Estimates from a network trained on simulations for real and hypothetical materials:

ordered MgTe0.5S0.5 in P3m1, missing tellurium atom, at the chemical potential limit most favorable to the defect / ML-r2SCAN+rVV10 with HSE06 band edges (remark: further charges may be stable) / midgap formation energy 1.14 eV
Ni13Ge3 in Pm-3m, Ni migration by the vacancy mechanism, path: the easiest / ML-r2SCAN on a learned potential's paths / migration energy ΔEm 0.94 eV